formula	space group	theory	largest gap in the vibrational density of states (VDOS) [cm^-1]
Co2O3H3I	C2/m	ML-r2SCAN+U	2539
Sc6LuTmB4O18	C2	ML-r²SCAN	147
Sc2O2Se	Cmc21	ML-r²SCAN	0
La2CaO6	P42/mnm	ML-r²SCAN	301
Ca2GaSbO6	R3	ML-r²SCAN	39
Na2Mn3GeS6	P63/mmc	ML-r²SCAN	8
ZnPtBr6	P-31c	ML-r²SCAN	28
ZnHg3Bi8O16	P42/mnm	ML-r²SCAN	17